Ga in Fm-3m, dilute Cu solute
functional: ML-r²SCAN
heat of solution ΔH$_{sol}$ from the pure element: 0.13 eV

Pd in Fm-3m, dilute Rh solute
functional: ML-r²SCAN
heat of solution ΔH$_{sol}$ from the pure element: 0.22 eV